Crystal  Space group  Theory  Adsorption energy of O by r2SCAN [eV]
Ru3Cr2Mg (001) surface  P4/mmm  ML-DFT-r2SCAN  -1.2